Estimates for ideal, clean interfaces

CuAu(101)/SrF2(111) interface | ML-r²SCAN+rVV10 (remark: this method failed a lab check: a work of adhesion's change between two substrates) | work of separation 0.46 J m⁻²
AlGaAs2(100) (P-4m2) [zincblende (110)]/AlP(110) (F-43m) | ML-r²SCAN+rVV10 | work of separation 2.2 J m⁻²
KDyS2(0001) (R-3m)/AuBr(001) (P42/ncm) | ML-r²SCAN+rVV10 | work of separation 0.3 J m⁻²
Cr(110)/OsO2(110) interface | ML-r²SCAN+rVV10 (remark: this method has passed no lab check, and failed one on pairs that react) | work of separation 3.97 J m⁻²
W(111) (Im-3m)/HfC(100) (Fm-3m) | ML-r²SCAN+rVV10 | work of separation 3.11 J m⁻²
Pt2Si(112) (I4/mmm)/MgNb2O6(010) (Pbcn) | ML-r²SCAN+rVV10 (remark: this method failed a lab check: work of separation) | work of separation 0.97 J m⁻²
Ti5Se4(100) (I4/m)/MoTe2(001) (P21/m) | ML-r²SCAN+rVV10 | work of separation 0.38 J m⁻²
Pt2Ge(10-10) (P-62m)/CoPt(100) (P4/mmm) | ML-r²SCAN+rVV10 | work of separation 3.56 J m⁻²